Machine-learning estimates, not calculations

surrogate DFT-HSE06 run on HfO4Zr in Pc, Be–Zn complex (Be_Zr–Zn_Hf), ordered alloy structure finished: binding energy Eb (> 0 is attractive) for (Be_Zr–Zn_Hf)^0 from Be_Zr^0 + Zn_Hf^0 = 1.62 eV
surrogate DFT-HSE06 run on 4H-SiC in P63mc, N on Si's site next to Pt on C's site finished: binding energy Eb (> 0 is attractive) for (N_Si–Pt_C)^- from N_Si^0 + Pt_C^- = 2.93 eV
ML-estimated DFT-HSE06 run on o-HfO2 in Pca2_1, Mg–F complex (Mg_Hf–F_i) finished: binding energy Eb (> 0 is attractive) for neutral pair from neutral constituents = 0.56 eV
ML-predicted DFT-HSE06 run on beta-Ga2O3, Al–Nb complex (Al_Ga–Nb_Ga) (remark: shallow levels aren't counted) finished: (+/0) charge transition level above the VBM = 3.61 eV
ML-predicted DFT-HSE06 run on AlN, Ca–Sc complex (Ca_Al–Sc_Al) (remark: shallow levels aren't counted) finished: (+/0) charge transition level above the VBM = 0.51 eV
surrogate DFT-HSE06 run on alpha-Al2O3 in R-3c, In on Al's site next to Mg on Al's site finished: binding energy Eb (> 0 is attractive) for (In_Al–Mg_Al)^0 from In_Al^0 + Mg_Al^0 = 0.16 eV
surrogate DFT-HSE06 run on Si, Cr–Co complex (Cr_Si–Co_i) (remark: shallow levels aren't counted) finished: (+/0) charge transition level above the VBM = 1.06 eV
ML-estimated DFT-HSE06 run on h-BN, Mg–Y complex (Mg_B–Y_B) (remark: shallow levels aren't counted) finished: (+/0) charge transition level above the VBM = 1.49 eV
ML-predicted DFT-HSE06 run on hexagonal La2O3 in P-3m1, Si on La's site next to interstitial N finished: binding energy Eb (> 0 is attractive) for (Si_La–N_i)^0 from Si_La^+ + N_i^- = 0.91 eV
estimated DFT-HSE06 run on cubic AsB, Re–Si complex (Re_B–Si_As) (remark: shallow levels aren't counted) finished: (+/0) charge transition level above the VBM = 1.09 eV
ML-estimated DFT-r2SCAN run on TeZn, Se–vacancy pair moving on the Te sublattice, charge state +2 finished: migration barrier = 1.51 eV
estimated DFT-HSE06 run on sinoite (N2OSi2), Cd–N complex (Cd_Si–N_i) finished: binding energy Eb (> 0 is attractive) for (Cd_Si–N_i)^+ from Cd_Si^0 + N_i^+ = 2.13 eV
ML-estimated DFT-HSE06 run on MgO in Fm-3m, Se on O's site next to interstitial Cr finished: binding energy Eb (> 0 is attractive) for (Se_O–Cr_i)^2+ from Se_O^0 + Cr_i^2+ = 0.42 eV
ML-DFT-HSE06 run on CdTe, Ga–Sn complex (Ga_Cd–Sn_Cd) finished: binding energy Eb (> 0 is attractive) for (Ga_Cd–Sn_Cd)^+ from Ga_Cd^+ + Sn_Cd^0 = 0.17 eV
ML-DFT-r2SCAN run on diamond-cubic C in Fd-3m, As–vacancy pair moving on the C sublattice, charge state 0 finished: migration barrier = 8.3 eV
ML-predicted DFT-HSE06 run on α-quartz O2Si, C–Ga complex (C_O–Ga_O) (remark: shallow levels aren't counted) finished: (-/2-) charge transition level above the VBM = 6.93 eV
ML-DFT-HSE06 run on Ge in Fd-3m, Nb migration by the vacancy mechanism, diamond-cubic, on Ge's site, paired with a vacancy of Ge, charge +2 finished: migration barrier = 1.62 eV
ML-estimated DFT-HSE06 run on cubic SZn, Be–H complex (Be_Zn–H_i) (remark: shallow levels aren't counted) finished: (+/-) charge transition level above the VBM = 2.28 eV
estimated DFT-r2SCAN run on fluorite-type CaF2 in Fm-3m, Cl–vacancy pair moving on the F sublattice, charge state +1 finished: migration barrier = 1.76 eV
estimated DFT-HSE06 run on cubic O3Sc2, Cl–Cr complex (Cl_O–Cr_i) (remark: shallow levels aren't counted) finished: (+/0) charge transition level above the VBM = 4.86 eV
surrogate DFT-HSE06 run on α-quartz GeO2, Nb–Se complex (Nb_Ge–Se_O) finished: binding energy Eb (> 0 is attractive) for n-type limit, EF = Ec = 0.53 eV
surrogate DFT-r2SCAN run on monoclinic O2Zr in P2_1/c, Cl–vacancy pair moving on the O sublattice, charge state -1 finished: migration barrier = 2.93 eV
surrogate DFT-HSE06 run on β-Si3N4 in P63/m, Zr on Si's site next to interstitial Be finished: binding energy Eb (> 0 is attractive) for p-type limit, EF = Ev = 0.49 eV
ML-estimated DFT-HSE06 run on rutile O2Ti, Ca–Cl complex (Ca_Ti–Cl_i) (remark: shallow levels aren't counted) finished: (-/2-) charge transition level below the CBM = 1.23 eV